Predictions of a model fitted to DFT for possibly hypothetical materials (not simulated directly).

We ran ML-r2SCAN+rVV10 with HSE06 band edges on a P-62m TaN(10-10)/P-3m1 BaMg$_2$Sb$_2$(0001) Schottky contact, lattice match 2 (remark: this method failed a lab check) and found that its n-type Schottky barrier is 0.36 eV.

When an Im-3m Mo(100)/F-43m ZnS(100) Schottky contact, lattice match 2 is calculated with ML-r2SCAN+rVV10 with HSE06 band edges (remark: this method failed a lab check), the n-type Schottky barrier is 1.61 eV.

When a Fm-3m Au(100)/I-42d CuGaSe$_2$(101) Schottky contact is calculated with ML-r2SCAN+rVV10 with HSE06 band edges (remark: this method failed a lab check), the n-type Schottky barrier is 0.67 eV.

When a P6$_3$/mcm Sc$_5$Si$_3$(0001)/P-4m2 Ga$_2$AsP(100) [zincblende (110)] Schottky contact is calculated with ML-r2SCAN+rVV10 with HSE06 band edges (remark: this method failed a lab check), the n-type Schottky barrier is 1.01 eV.

When a Fd-3m ZrW$_2$(110)/I-42d AgInS$_2$(101) Schottky contact is calculated with ML-r2SCAN+rVV10 with HSE06 band edges (remark: this method failed a lab check), the n-type Schottky barrier is 0.11 eV.

When Fm-3m Pb(111) on P63cm YInO3(11-20) is calculated with ML-r2SCAN+rVV10 with HSE06 band edges (remark: this method failed a lab check), the n-type Schottky barrier is 0.26 eV.

When Pnnm CuSe2(010) on Fm-3m MgO(100) is calculated with ML-r2SCAN+rVV10 with HSE06 band edges (remark: this method failed a lab check), the n-type Schottky barrier is 5.16 eV.

When Fm-3m Al(100) on I4/mmm Na4OI2(001), fit 2 is calculated with ML-r2SCAN+rVV10 with HSE06 band edges (remark: this method failed a lab check), the n-type Schottky barrier is 2.24 eV.

We ran ML-r2SCAN+rVV10 with HSE06 band edges on a P2$_1$3 CoSi(110)/Pnma YAlO$_3$(001) Schottky contact (remark: this method failed a lab check) and found that its n-type Schottky barrier is 3.19 eV.

We ran ML-r2SCAN+rVV10 with HSE06 band edges on a Pm-3m BaNbO$_3$(100)/R-3m Bi$_2$Te$_2$Se(0001) Schottky contact (remark: this method failed a lab check) and found that its n-type Schottky barrier is -1.02 eV.

When a R-3m PtCoO$_2$(0001)/F-43m BAs(111)B Schottky contact, lattice match 3 is calculated with ML-r2SCAN+rVV10 with HSE06 band edges (remark: this method failed a lab check), the n-type Schottky barrier is 1.29 eV.

When a P6$_3$/mmc Pm(0001)/F-43m CdTe(100) Schottky contact is calculated with ML-r2SCAN+rVV10 with HSE06 band edges (remark: this method failed a lab check; 4f levels left out), the n-type Schottky barrier is 0.16 eV.

We ran ML-r2SCAN+rVV10 with HSE06 band edges on a Pm-3m MgAg(110)/P-4m2 InGaP$_2$(100) [zincblende (110)] Schottky contact (remark: this method failed a lab check) and found that its n-type Schottky barrier is 0.85 eV.

When a Fm-3m Al(110)/Fm-3m SrO(100) Schottky contact is calculated with ML-r2SCAN+rVV10 with HSE06 band edges (remark: this method failed a lab check), the n-type Schottky barrier is 0.78 eV.

When an Im-3m Ta(110)/P4/nmm SnO(001) Schottky contact is calculated with ML-r2SCAN+rVV10 with HSE06 band edges (remark: this method failed a lab check), the n-type Schottky barrier is -0.10 eV.

When Fd-3m LaPt2(110) on I41/amd TiO2(112) is calculated with ML-r2SCAN+rVV10 with HSE06 band edges (remark: this method failed a lab check), the n-type Schottky barrier is 0.15 eV.

We ran ML-r2SCAN+rVV10 with HSE06 band edges on a P4$_2$/mnm IrO$_2$(101)/R-3m CaGa$_2$As$_2$(10-14) Schottky contact (remark: this method failed a lab check) and found that its n-type Schottky barrier is 0.88 eV.

When Fm-3m NdSb(100) on Pnma Ca3SiO(100) is calculated with ML-r2SCAN+rVV10 with HSE06 band edges (remark: this method failed a lab check; 4f levels left out), the n-type Schottky barrier is 0.96 eV.

When a Pm-3m TiIr$_3$(100)/Pnma ScAlO$_3$(100) Schottky contact is calculated with ML-r2SCAN+rVV10 with HSE06 band edges (remark: this method failed a lab check), the n-type Schottky barrier is 2.52 eV.

When an I4/mmm In(101)/P-3m1 Pr$_2$O$_2$Se(0001) Schottky contact is calculated with ML-r2SCAN+rVV10 with HSE06 band edges (remark: this method failed a lab check; 4f levels left out), the n-type Schottky barrier is 1.14 eV.

We ran ML-r2SCAN+rVV10 with HSE06 band edges on R-3m MoB2(10-14) on Pnma InSbS3(001) (remark: this method failed a lab check) and found that its n-type Schottky barrier is 0.51 eV.

We ran ML-r2SCAN+rVV10 with HSE06 band edges on a C2/m CuAl(11-2)/P-3m1 CaZn$_2$As$_2$(0001) Schottky contact, lattice match 2 (remark: this method failed a lab check) and found that its n-type Schottky barrier is 0.87 eV.

When R-3m PdCoO2(01-12) on I4/mmm Rb2HgO2(001) is calculated with ML-r2SCAN+rVV10 with HSE06 band edges (remark: this method failed a lab check), the n-type Schottky barrier is 2.74 eV.

When a Fd-3m ScNi$_2$(100)/Cmc2$_1$ Cs$_2$S$_3$(010) Schottky contact is calculated with ML-r2SCAN+rVV10 with HSE06 band edges (remark: this method failed a lab check), the n-type Schottky barrier is 0.76 eV.

When an I4$_1$/amd YSi$_2$(001)/P-4m2 AlInAs$_2$(100) [zincblende (110)] Schottky contact is calculated with ML-r2SCAN+rVV10 with HSE06 band edges (remark: this method failed a lab check), the n-type Schottky barrier is 0.55 eV.

We ran ML-r2SCAN+rVV10 with HSE06 band edges on I4/mmm WSi2(001) on F-43m ZnSe(110) (remark: this method failed a lab check) and found that its n-type Schottky barrier is 0.81 eV.

When Im-3m K(100) on Pbam PbZrO3(001) is calculated with ML-r2SCAN+rVV10 with HSE06 band edges (remark: this method failed a lab check), the n-type Schottky barrier is -0.11 eV.

We ran ML-r2SCAN+rVV10 with HSE06 band edges on Fm-3m ScSb(100) on P-3m1 ZrSe2(0001) (remark: this method failed a lab check) and found that its n-type Schottky barrier is 0.13 eV.

We ran ML-r2SCAN+rVV10 with HSE06 band edges on a P6$_3$/mmc TiSe(10-10)/Pmn2$_1$ Ag$_3$PS$_4$(110) Schottky contact (remark: this method failed a lab check) and found that its n-type Schottky barrier is 0.85 eV.

When a Fm-3m Co(100)/Fm-3m PrN(100) Schottky contact is calculated with ML-r2SCAN+rVV10 with HSE06 band edges (remark: this method failed a lab check; 4f levels left out), the n-type Schottky barrier is -0.39 eV.

When an I4/mmm ZrH$_2$(101)/Fm-3m MgO(100) Schottky contact is calculated with ML-r2SCAN+rVV10 with HSE06 band edges (remark: this method failed a lab check), the n-type Schottky barrier is 2.77 eV.

When a Pm-3m ThTe(110)/P3$_1$21 BeF$_2$(10-10) Schottky contact is calculated with ML-r2SCAN+rVV10 with HSE06 band edges (remark: this method failed a lab check), the n-type Schottky barrier is 2.64 eV.